Learned estimates of DFT results for real and hypothetical materials (not first-principles results)

Task: estimate the ML-r²SCAN result for the lanthanum gadolinium manganese oxide La3Gd3Mn2O16 (C2, #5) (calculated at 300 K).
Answer: isotopically pure lattice thermal conductivity 2.84 W/(m K)